Surrogate-model predictions for real and hypothetical materials (not first-principles results)

We ran ML-r2SCAN+rVV10 with HSE06 band edges on Te vacancy in AgInSnTe4 [I-4] (remark: further charges may be stable) and found that its transition level above valence band (0/-1) is 0.92 eV.

When Mn₂CdBr₆ [P3̄1m, No. 162] is calculated with ML-r2SCAN+U+rVV10, the hole mass is 2.87 m_e.